Estimates, from a fitted model

# ML-estimated Debye temperature [K]; ML-estimated thermal expansion coefficient [10⁻⁶ K⁻¹]; ML-estimated melting point [K]; ML-estimated volume per atom [Å³]
Sr2CoNi2As2O2 266 15.3 1500 16.2
LaS2In2 216 15.8 1200 26
NaHfCu0.9Tl0.1Se3 201 17.2 1300 22
Al2Fe 596 13.5 1500 13.1
STi2Pt4As4 288 9.6 1400 16.6
Hf4PrCd 215 9.1 1700 24
Nb2O 454 7.3 2200 14.0
EuGdCuTe3 (Cmcm) 177 14.3 1400 29